Rb2LaPd5As2 (#139) by ML-DFT (r2SCAN) -> reflectance (650 nm) 41.9 %
BiRhAsO (P4/nmm) by ML-DFT (r2SCAN) -> reflectance (650 nm) 40.8 %